monoclinic TaON(11-1)/orthorhombic BaTiO3(010) interface | ML-r²SCAN+rVV10 (remark: this method failed a lab check) | work of separation 1.82 J/m²
rhombohedral RbTmS2(0001)/cubic GaAs(111)B interface | ML-r²SCAN+rVV10 (remark: this method failed a lab check) | work of separation 0.66 J/m²
orthorhombic Sb2S3(101)/orthorhombic YF3(111) interface | ML-r²SCAN+rVV10 (remark: this method failed a lab check) | work of separation 0.40 J/m²
pyrochlore Ca2Ta2O7(110)/tetragonal LaOF(100) interface | ML-r²SCAN+rVV10 (remark: this method failed a lab check) | work of separation 1.27 J/m²
rhombohedral RbNdSe2(10-14)/cubic InSb(110) interface | ML-r²SCAN+rVV10 (remark: this method failed a lab check) | work of separation 0.39 J/m²
MAX-phase Ti2AlN(0001)/hexagonal TaS2(0001) interface | ML-r²SCAN+rVV10 (remark: this method failed a lab check) | work of separation 3.64 J/m²
Fm-3m BaTe(100) on Ima2 Sr2In2O5(100) | ML-r²SCAN+rVV10 (remark: this method failed a lab check) | work of separation 1.34 J/m²
zinc-blende AlSb(110)/tetragonal Sr4As2O(001) interface | ML-r²SCAN+rVV10 (remark: this method failed a lab check) | work of separation 0.63 J/m²
tetragonal SnO(001)/C15 ZrW2(111) interface | ML-r²SCAN+rVV10 (remark: this method failed a lab check) | work of separation 2.26 J/m²
tetragonal NiSi3P4(100)/cubic TiN(100) interface | ML-r²SCAN+rVV10 (remark: this method failed a lab check) | work of separation 1.17 J/m²
fluorite-type PtIn2(111)/rhombohedral Ba3Nb2O8(01-12) interface | ML-r²SCAN+rVV10 (remark: this method failed a lab check) | work of separation 0.66 J/m²
P63/mmc MoTe2(0001) on Fm-3m Pd(111) | ML-r²SCAN+rVV10 (remark: this method failed a lab check) | work of separation 1.65 J/m²
orthorhombic YF3(010)/bcc Mo(100) interface | ML-r²SCAN+rVV10 (remark: this method failed a lab check) | work of separation 1.03 J/m²
tetragonal ZrO2(100)/hcp Lu(0001) interface | ML-r²SCAN+rVV10 (remark: this method failed a lab check) | work of separation 2.79 J/m²
cubic PbS(110)/cuprite Cu2O(110) interface | ML-r²SCAN+rVV10 (remark: this method failed a lab check) | work of separation 1.34 J/m²
cubic AgBr(100)/antifluorite K2Te(111) interface | ML-r²SCAN+rVV10 (remark: this method failed a lab check) | work of separation 0.47 J/m²
tetragonal TaP(101)/hexagonal BeO(11-20) interface | ML-r²SCAN+rVV10 (remark: this method failed a lab check) | work of separation 0.69 J/m²
orthorhombic LiC(112)/cubic IrP3(100) interface | ML-r²SCAN+rVV10 (remark: this method failed a lab check) | work of separation 1.09 J/m²
hexagonal Nb3Se4(10-10)/cubic SnF3(111) interface | ML-r²SCAN+rVV10 (remark: this method failed a lab check) | work of separation 1.15 J/m²
cubic Sc3InN(100)/cubic TiC(100) interface | ML-r²SCAN+rVV10 (remark: this method failed a lab check) | work of separation 2.71 J/m²
hexagonal Ti(0001)/rhombohedral PrAlO3(11-20) interface | ML-r²SCAN+rVV10 (remark: this method failed a lab check) | work of separation 2.56 J/m²
P31c Ge3N4(10-10) on P-3m1 HfS2(0001) | ML-r²SCAN+rVV10 (remark: this method failed a lab check) | work of separation 0.50 J/m²
rock-salt MgO(100)/orthorhombic MgB7(001) interface | ML-r²SCAN+rVV10 (remark: this method failed a lab check) | work of separation 1.04 J/m²
bcc W(111)/monoclinic ZnSiO3(110) interface | ML-r²SCAN+rVV10 (remark: this method failed a lab check) | work of separation 2.08 J/m²